compound; symmetry; functional; remark; result
triclinic Sr4Ba4H9N2O; No. 2; ML-r2SCAN+rVV10 shifted to the HSE06 gap; -; efficiency of an ideal solar cell 0.5 μm thick by direct absorption 12.5 %
amorphous Ga8Te79Se13; -; ML-r2SCAN+rVV10; a learned potential made the glass; mean bond length 2.737 Å
Sc2TePd4Au3; Cm; ML-r2SCAN meta-GGA; -; reflectance (650 nm) 49.7 %
rhombohedral In2Zr3MgY6; No. 155; ML-r2SCAN meta-GGA; -; least unscreened plasma energy over polarisations 1.87 eV